Learned estimates of DFT results for known or invented materials

ML-r2SCAN meta-GGA run on melt-quenched amorphous (Al0.7Y0.3)2O3 (remark: a learned potential made the glass) finished: static dielectric constant = 11.5
ML-r2SCAN meta-GGA run on BaMg2PtB in #107 finished: shear modulus = 23.4 GPa